- a-Co0.71Y0.11Fe0.09B0.09: ML-r2SCAN (remark: a learned potential made the glass; the modulus is about 15% above a fully relaxed glass's) Young modulus 122 GPa
- La3Sc7Zn2CuCl3O16 (space group P-1, #2): ML-r2SCAN electronic contribution to the dielectric constant 4.36
- Sc3SbO7 (space group Cmcm, #63): ML-r2SCAN electronic contribution to the dielectric constant 4.40
- melt-quenched amorphous Al0.66Y0.19P0.15O1.65: ML-r2SCAN with HSE06's shift (remark: a learned potential made the glass; this method failed a lab check) predicted optical band gap Eg from the Tauc plot 6.23 eV
- amorphous Sc93Pb7 oxide: ML-r2SCAN+rVV10 (remark: a learned potential made the glass) density ρ 4.36 g/cm^3
- CoRu5Al6 (space group P6222, #180): ML-r2SCAN bulk modulus B0 208 GPa
- LiCa7Pt24O48 (space group Cmmm): ML-HSE06 predicted energy gap 0.00 eV
- LiSmCu2P2 (space group P-3m1, #164): ML-r2SCAN shear modulus of elasticity 63 GPa